# Surrogate-model predictions for known or invented materials

* HfCdGa2Ge3Br14 (P-1): ML-HSE06+D3 estimated E_g 3.00 eV
* hexagonal GdYH2Br4 (P-6m2): ML-HSE06 estimated E_g 4.57 eV
* trigonal ZnGaPO (P3): ML-HSEsol estimated E_g 1.24 eV
* rhombohedral Ni2CrBaO6 (R3): ML-HSE06 estimated E_g 1.39 eV
* monoclinic Ca5NbN5 (Cm): ML-HSE06 estimated E_g 2.09 eV
* CdSiAg2Te3S (P3): ML-HSE06+D3 estimated E_g 1.48 eV
* monoclinic HfTiSiSnS8 (P21/c): an ML model of an optimally tuned hybrid with spin-orbit coupling estimated E_g 1.64 eV
* rhombohedral ZnB3As3Se (R3m): ML-DD-r2SCANH estimated E_g 1.84 eV
* ThCoSb (F-43m): ML-HSE06 estimated E_g 1.10 eV
* MgSnS2 (Pnma): ML-HSE06 estimated E_g 2.29 eV
* monoclinic Ag6Li3Al3Sb2As4 (C2/c): ML-HSE06 estimated E_g 0.66 eV
* cubic Ba2ScSnO6 (Fm-3m): ML-HSE06 estimated E_g 0.00 eV
* monoclinic Sr2ZnTa2O8 (C2/m): ML-HSE06 estimated E_g 5.41 eV
* rhombohedral CsGeBr3 (R3m): ML-HSE06 estimated E_g 1.50 eV
* monoclinic Bi2GaTiVO9 (Cm): ML-HSE06 estimated E_g 3.14 eV
* monoclinic WCrO3 (P21/m): ML-HSE06 estimated E_g 1.32 eV
* monoclinic BaGa2TeO6 (C2/c): ML-HSE06 estimated E_g 4.51 eV
* monoclinic MgRu(SI4)2 (C2/m): ML-HSEsol estimated E_g 1.50 eV
* Na3Mg2BiSe5 (I4/m): ML-HSE06 estimated E_g 2.23 eV
* ScBe3AlC3 (P-1): ML-HSE06 estimated E_g 1.04 eV
* triclinic Pb2WF8 (P-1): ML-HSE06 estimated E_g 2.29 eV
* AcAu4Zn6 (P-6m2): ML-HSE06 estimated E_g 0.00 eV
* monoclinic Cs3RbTlAl3S8 (C2): ML-GW (G0W0@r2SCAN) estimated E_g 3.83 eV
* orthorhombic CuScSnOS2 (Cmcm): ML-HSE06 estimated E_g 1.61 eV
* CsGaLaP2O8(OH) (P21/c): ML-HSE06 estimated E_g 6.76 eV
* cubic TiPdAgAs (F-43m): ML-HSE06 estimated E_g 0.00 eV
* triclinic K2Ga2TeS3 (P1): ML-HSE06 estimated E_g 3.40 eV
* orthorhombic Sr4AlSi3 (Pmm2): ML-HSE06 estimated E_g 0.00 eV
* monoclinic BiScSiO5 (P21/c): ML-HSE06 estimated E_g 4.99 eV
* orthorhombic BaRh2O4 (Pnma): ML-evGW0 estimated E_g 2.18 eV
* ZrPt3 (P63/mmc): ML-HSE06 estimated E_g 0.00 eV
* cubic Ti3V10O16 (Pm-3n): ML-HSE06 estimated E_g 1.60 eV